A fitted model's guesses for materials that may not exist (not first-principles results)

Task: estimate the ML-r2SCAN+D3 result for S₂₉As₂₈Ge₂₅Se₁₈ glass (remark: a learned potential made the glass).
Answer: estimated band gap excluding tail states 1.66 eV